A fitted model's guesses.

1. KGa₅S₈(311) surface (space group F4̄3m, no. 216): ML-r²SCAN E_surf 0.25 J/m²
2. GaVO₄ (space group Cmcm, no. 63), Mn-on-vanadium substitution: ML-HSE06 (remark: further charges may be stable) (+/0) CTL above the VBM 1.43 eV
3. Ra₉Si₃GeO(110) surface (space group F4̄3m, no. 216), from the bulk band edges: ML-HSE06 ionisation energy 2.28 eV
4. a-SiScON (35.3 at.% Si, 2.7 at.% Sc, 37.3 at.% O and 24.8 at.% N): ML-r2SCAN+rVV10 (remark: a learned potential made the glass) gravimetric density 2.71 g/cm3
5. AgIO₃ in bilayer form: ML-r2SCAN+rVV10 (remark: this method failed a lab check) interfacial work of separation 0.739 J/m²
6. Mg₂ZnP₂ (space group P3m1, no. 156), interstitial H atom, in the growth environment that most promotes this defect: ML-r2SCAN with HSE06 band edges (remark: further charges may be stable) ΔHf (EF = E_VBM + Eg/2) 1.59 eV
7. amorphous silicon zinc magnesium aluminum oxide (Zn/(Si+Zn+Mg+Al) = 0.29, Mg/(Si+Zn+Mg+Al) = 0.22, Al/(Si+Zn+Mg+Al) = 0.17): ML-r2SCAN+rVV10 (remark: a learned potential made the glass) gravimetric density 3.42 g/cm3
8. CuAl₂(110) contact to GeN₂(010) (Pnnm): ML-r2SCAN+rVV10 with HSE06 band edges (remark: this method failed a lab check) n-SBH 1.74 eV
9. amorphous hafnium silicon bismuth magnesium oxide (Si/(Hf+Si+Bi+Mg) = 0.29, Bi/(Hf+Si+Bi+Mg) = 0.18, Mg/(Hf+Si+Bi+Mg) = 0.09): ML-r2SCAN+rVV10 (remark: a learned potential made the glass) Young's modulus E 96 GPa
10. NbNi₂S₃(100) surface (space group P2₁/m, no. 11): ML-r2SCAN+rVV10 E_vac − EF 5.45 eV
11. a-ZrO₂ with a HfSr metal gate: ML-r²SCAN (remark: a learned potential made the glass) unrelaxed W_sep 3.11 J/m²
12. GaAs0.0625Sb0.9375/Al0.0625Ga0.9375Sb on In0.625Al0.375As(001): ML-HSE06 with spin–orbit coupling (remark: this method failed a lab check) barrier height for electrons going from GaAs₀.₀₆₂₅Sb₀.₉₃₇₅ to Al₀.₀₆₂₅Ga₀.₉₃₇₅Sb 0.08 eV
13. a-S-Ga-Se (21 at.% Ga and 8 at.% Se, balance S): ML-r2SCAN+D3 (remark: a learned potential made the glass) estimated Eg (without band tails) 1.54 eV
14. MnSi4Sb4Pt3 (space group P3), (10-10) surface: ML-r²SCAN E_surf 0.90 J/m²
15. MgZnS₂ (space group I4̄2d, no. 122), Zn-on-Mg antisite defect: ML-r2SCAN with HSE06 band edges (remark: further charges may be stable) (+/0) CTL above the VBM 0.08 eV
16. Sr₂NF (space group Fd3̄m, no. 227), O-on-F substitution, in the growth environment that most promotes this defect: ML-r2SCAN with HSE06 band edges (remark: further charges may be stable) ΔHf (EF = E_VBM + Eg/2) 0.29 eV
17. HfWCu₆ (space group Cmcm, no. 63): ML-r²SCAN free-carrier plasma frequency 3.64 eV
18. amorphous Ti77Fe18Si5 oxynitride with 50% N: ML-r2SCAN+rVV10 (remark: a learned potential made the glass) per-atom formation energy -2.12 eV atom⁻¹
19. Al₂SiTe (space group I4̄2d, no. 122), interstitial H atom, in the growth environment that most promotes this defect: ML-r2SCAN+rVV10 with HSE06 band edges (remark: further charges may be stable) ΔHf (EF = E_VBM + Eg/2) 1.46 eV
20. Sc5Co2 (space group Im-3m): ML-r²SCAN heat of formation -0.07 eV atom⁻¹
21. amorphous Mg78Sr22 oxide: ML-r2SCAN+rVV10 (remark: a learned potential made the glass) Young's modulus E 96 GPa
22. ThTi₂O₆(11̄0) surface (space group P1, no. 1): ML-r2SCAN+U E_surf 1.10 J/m²
23. LiInTeS (space group Cc, no. 9), N-on-S substitution: ML-HSE06 (remark: further charges may be stable) (0/-) CTL above the VBM 0.65 eV
24. La3MgAlSe7 (space group P63), (10-11) surface: ML-r2SCAN+rVV10 E_surf 0.79 J/m²
25. ML SnO supported on ZrSiTe: ML-r2SCAN+rVV10 with HSE06 band edges (remark: this method failed a lab check) n-SBH 2.22 eV
26. ZnGeN₂(010) with an AgCl(100) overlayer: ML-r2SCAN+rVV10 with HSE06 band edges barrier height for holes going from AgCl to ZnGeN₂ -0.12 eV
27. amorphous zinc aluminum tin indium oxide (Al/(Zn+Al+Sn+In) = 0.25, Sn/(Zn+Al+Sn+In) = 0.24, In/(Zn+Al+Sn+In) = 0.2): ML-r2SCAN+rVV10 (remark: a learned potential made the glass) per-atom formation energy -2.08 eV atom⁻¹
28. NdAlO₃(121) surface (space group Pnma, no. 62): ML-r²SCAN (remark: 4f levels left out) ionisation energy 6.61 eV
29. ML arsenene supported on TaSe₂: ML-r2SCAN+rVV10 unrelaxed work of adhesion 0.29 J/m²
30. cubic C(111)/SrMg₂Sb₂(0001) interface: ML-r2SCAN+rVV10 (remark: this method failed a lab check) separation work 2.33 J/m²
31. a-SiO₂ with an AlSc metal gate: ML-r²SCAN (remark: a learned potential made the glass; this method failed a lab check) effective workfunction Φ_eff 3.51 eV
32. Li3Mg2NbO6 (space group P-1): ML-HSE06 estimated band gap 5.38 eV